The following values are all machine-learning estimates of the named functional's results, rather than calculations or measurements. Some random noise has been added.

In the ML-HSE06 description of a pair of adjacent defects in 3C-SiC comprising Ca occupying one Si site and Pd at an interstitial site (remark: all defects neutral), the binding energy is 3.0 eV.
Going by ML-HSE06, the defect-pair binding energy for ZrSiO4 containing O at an interstitial site and a single Si vacancy as nearest neighbours (remark: all defects neutral) should be 4.6 eV.
Here the defect-defect binding energy for a single Si atom replacing O as a nearest neighbour of substitutional Se on the O site in GeO2 (P3121) (remark: all defects neutral) is given by ML-HSE06 as -0.01 eV.
At the ML-HSE06 level, the neutral-pair binding energy (positive when the pair is more stable than its separate neutral parts) for a defect pair in bixbyite In2O3 with one Au atom in place of a host In atom next to a single F atom replacing O is about 1.59 eV.
Applied to BN (F-43m) containing Ni at an interstitial site and the Cl-on-N substitution as nearest neighbours, ML-HSE06 gives the neutral-pair binding energy (positive when the pair is more stable than its separate neutral parts) as 1.4 eV.
In the case of GaSb (F-43m) with an extra Al atom between lattice sites sitting right next to one F atom in an interstitial position (remark: all defects neutral), the defect-defect binding energy from ML-HSE06 is 2.0 eV.
The predicted complex binding energy (sum of the two neutral formation energies minus that of the neutral pair) for the nearest-neighbour pair of a single Cl interstitial and an interstitial Al atom in rutile GeO2, using ML-HSE06, is 2.5 eV.
According to ML-HSE06, the binding energy (drop in energy from two distant neutral defects to one neutral pair) for the V_Ga defect as a nearest neighbour of the Li_i defect in zinc-blende GaSb equals about 1.6 eV.
The table lists the ML-HSE06 pair binding strength (energy by which the neutral pair lies below its separate neutral constituents) for a complex of substitutional In on the Sc site and one Ge atom in place of a host Sc atom at nearest-neighbour separation in bixbyite Sc2O3 as 0.57 eV.
Estimated defect-pair binding energy for one O atom in an interstitial position with an interstitial Pt atom as its nearest neighbour in α-Al2O3 (remark: all defects neutral) (ML-HSE06): 4.3 eV.
We consider a complex of Ta on the Ga sublattice and substitutional Si on the Ga site at nearest-neighbour separation in zinc-blende GaP (remark: all defects neutral), for which the ML-HSE06 pair binding energy is 0.4 eV.
For one P atom in place of a host W atom directly beside Cl occupying one Se site in bulk 2H-WSe2, ML-HSE06 gives the association energy (energy released on pairing, with all species neutral) as 2.35 eV.
